ML estimates for materials that may not exist (not calculations)

rhombohedral HfTi2C2Sb2 (space group R-3m), (0001) surface plane
functional: ML-r2SCAN
surface energy: 0.1 J/m²

monoclinic Al3W4V2C3 (space group C2/c), (011) surface plane
functional: ML-r2SCAN
surface energy: 2.3 J/m²